Task: estimate the ML model of a learned potential result for amorphous Sb19Si7Te74.
Answer: mass density ρm 5.68 g cm⁻³